Estimates, from a fitted model

For each compound: ML-estimated formation enthalpy [eV atom⁻¹]; ML-estimated highest phonon frequency [cm⁻¹]
ScBr3 | -1.99 283
Sn0.67Sb0.33O2 | -1.87 785
Cs3K(MoO4)2 | -2.24 908
In5Si2 [#72] | 0.01 265
Mo2.62Co10.38 | -0.02 281
CsH2F3 | -2.17 1847
Sr2CoF6 | -3.55 484
Al2MgNi | -0.38 380